# Surrogate-model predictions for real and hypothetical materials (not calculations)

TiGa3 on GaAs(001) was studied in ML-r2SCAN meta-GGA, where its interface energy equals 0.98 J/m². Ir on AlGaSb2(001) was studied in ML-r2SCAN meta-GGA, where its interface energy equals 0.07 J/m². CuAl on Cd2SeTe(001) was studied in ML-r2SCAN meta-GGA, where its interface energy equals 0.85 J/m². the pentatitanium trisilicide/aluminum antimonide (001) interface was studied in ML-r2SCAN meta-GGA, where its interface energy equals 1.06 J/m². Within ML-r2SCAN meta-GGA, the Sc5Pb3/AlGaSb2 (001) interface is found to have an interface energy of -0.34 J/m². TaB2 on CdTe(001) was studied in ML-r2SCAN meta-GGA, where its interface energy equals 1.26 J/m². the pentamagnesium digallide/zinc oxide (000-1) interface was studied in ML-r2SCAN meta-GGA, where its interface energy equals -3.86 J/m². Within ML-r2SCAN meta-GGA, the YIr/silicon (111) interface, with Er segregated at the interface is found to have an interface energy of -0.58 J/m².